Within ML-r²SCAN+rVV10 with HSE06 band edges, Na(110) on hexagonal GaN(10-10) (remark: this method failed a lab check) is found to have an n-type barrier height of 1.06 eV.
Fm-3m NbN(100) on Pnma LaGaO3(100) was studied in ML-r²SCAN+rVV10 with HSE06 band edges (remark: this method failed a lab check), where its n-type barrier height equals 1.35 eV.